Predictions of a model fitted to DFT for known or invented materials (not simulated directly)

We ran ML-DFT-HSE06 on Rb₄CaIn(AsO₄)₃ (R3c) and found that its ε∞ is 2.72.
We ran ML-r²SCAN and HSE06 on La₃BeInO₇ (P6₃) and found that its ε∞ is 4.02.
When LaZn₃As₃ (Pnma) is calculated with ML-HSEsol, the ε∞ is 14.0.
When Cd2Ta2O7 (Fd-3m) is calculated with ML-DFT-r2SCAN, the ε∞ is 5.14.
We ran ML-HSE06, on the structure from r²SCAN+U on Mn4Ta2O9 (P-3c1) and found that its ε∞ is 4.25.
We ran ML-DFT-HSE06 on RaMo2O4(PO4)2 (P21/c) and found that its ε∞ is 3.22.
We ran ML-DFT-r2SCAN on MnZr(BO3)2 (R-3m) and found that its ε∞ is 3.68.
We ran ML-PBE0 on SrPbSiO4 (P21212) and found that its ε∞ is 3.50.
When MgNiGeO₄ (Pnma) is calculated with ML-HSE06, on the structure from r²SCAN+U, the ε∞ is 3.30.
We ran ML-DFT-HSE06 on SrMnAsF (P4/nmm) and found that its ε∞ is 6.27.
When Cu₂CdSiTe₂Se₂ (C2) is calculated with ML-DFT-r2SCAN, the r2SCAN electronic dielectric constant is 9.9.
We ran ML-DFT-HSE06 on Mg₂GaIn₃S₈ (P4₂/mmc) and found that its ε∞ is 5.57.
We ran ML-r²SCAN and r²SCAN+rVV10 on (H₃O)₂HfF₆ (C2/c) and found that its ε∞ is 2.23.
When ScSnSbS₅ (R-3) is calculated with ML-DFT-r2SCAN, the r2SCAN electronic dielectric constant is 9.2.
We ran ML-DFT-r2SCAN on Al3V3Sn2Ge4O24 (P21/c) and found that its r2SCAN electronic dielectric constant is 4.29.
We ran ML-DFT-HSE06 on SrB₁₂H₁₂ (C2/c) and found that its ε∞ is 2.84.